MgTe/MgTe on GaSb(110)
functional: ML-HSE06 + SOC
remark: this method failed a lab check
band offset VBM(first layer) − VBM(second layer): -0.03 eV